HfSiTe₃ [R-3] | ML-r2SCAN+rVV10 and PBEsol+U | static dielectric constant: 16.8
In₂SrTe₂Se₂ [Cccm] | ML-r2SCAN and r2SCAN+rVV10 | static dielectric constant: 12.4
Sc3TlGa2Fe4Si2O18 [P1] | ML-PBEsol | static dielectric constant: 15.3
Na₂RbBO₃ [Pmmn] | ML-r2SCAN | static dielectric constant: 6.6